Estimates for ideal, clean interfaces

crystal	method	remark	work of separation [J/m²]
film of Os(10-10) on Ca4As2O(001)	estimated r2SCAN+rVV10	this method failed a lab check: work of separation	2.49
film of ZrRu(110) on Ru2B3(10-11)	estimated r2SCAN+rVV10	-	4.73
film of HfSi(210) on Ti2O(01-11)	estimated r2SCAN+rVV10	-	2.71
film of ScGe2(021) on AlAs(110)	estimated r2SCAN+rVV10	this method failed a lab check: work of separation	1.42
film of Pd(100) on YSi(111)	estimated r2SCAN+rVV10	-	4
R-3m Sb2Te3(0001) on P4/nmm WO3(001)	estimated r2SCAN+rVV10	-	0.28
film of Cu(100) on BaSnO3(100)	estimated r2SCAN+rVV10	this method failed a lab check: work of separation	1.85
film of Ni3N(10-11) on tetragonal GeO2(100)	estimated r2SCAN+rVV10	this method failed a lab check: work of separation	1.77